Surrogate-model predictions for real and hypothetical materials.

With an ML model of a dielectric-dependent hybrid + spin-orbit coupling, we obtain for the interface of LaGa₀.₅Lu₀.₅O₃ with SrZrO₃ grown on PbHf₀.₇₅Sn₀.₂₅O₃(001) (remark: this method failed a lab check) a valence-band offset (LaGa₀.₅Lu₀.₅O₃ minus SrZrO₃) of 0.73 eV. With ML-DFT (r2SCAN), we obtain for Rh₂AuAl₃ (P4/mmm) a compression modulus of 186 GPa. Calculations on amorphous Si62Co28B10 with ML-DFT (r2SCAN) (remark: a learned potential made the glass; the modulus is about 15% above a fully relaxed glass's) yield a Young's modulus of 141 GPa. Calculations on amorphous Zr54Y26Hf20 oxynitride with 43% N with ML-r2SCAN with HSE06's shift (remark: a learned potential made the glass; this method failed a lab check) yield a predicted Tauc-plot optical bandgap of 3.21 eV. With ML-HSE06 + spin-orbit coupling, we obtain for the interface of Si₀.₈₄₃₇₅Ge₀.₁₅₆₂₅ with Ge grown on InP(110) (remark: this method failed a lab check) a conduction-band offset (Ge minus Si₀.₈₄₃₇₅Ge₀.₁₅₆₂₅) of 0.10 eV. With ML-DFT (r2SCAN), we obtain for a (010)-oriented YFe₂B₂ surface (C2/c) a surface energy σ of 2.17 J m⁻². With ML-r2SCAN+rVV10 with HSE06 band edges, we obtain for S_O in GeOF₂ (Pca2₁) (remark: further charges may be stable) an ε(+/0) − Ev of 1.89 eV. Calculations on Sr₄InSnGe₂ (P2₁/m) with ML-DFT (r2SCAN) yield a formation enthalpy of -0.70 eV per atom. Calculations on CsGaP (C2/m) with ML-r2SCAN+rVV10 yield a predicted Eg of 0.60 eV. Calculations on the ScCu/AlSb (110) interface with ML-r2SCAN with HSE06 band edges (remark: this method failed a lab check) yield an n-type Schottky barrier of 0.67 eV. With ML-DFT (r2SCAN), we obtain for AsON (P2₁/c) (temperature: 300) an average lattice thermal conductivity κL at 300 K without isotope scattering (Boltzmann transport equation, r2SCAN) of 8.6 W m⁻¹ K⁻¹. Calculations on Ca3Ag2 (C2) with ML-r2SCAN+rVV10 yield a modulus of rigidity of 11.6 GPa. With ML-DFT (r2SCAN), we obtain for ZrNi2Ga on BP(001) an interface energy E_int of 0.77 J m⁻². With ML-r2SCAN+U, we obtain for a (001)-oriented SrV₂F₁₂ surface (C2/c) (from the bulk band edges) an IP of 10.54 eV. Calculations on CsRbSiSe₃ (P1̄) with ML-r2SCAN+rVV10 yield a compression modulus of 15.8 GPa. Calculations on NiRuPt6 (C2/m) with ML-DFT (r2SCAN) yield a modulus of rigidity of 94 GPa.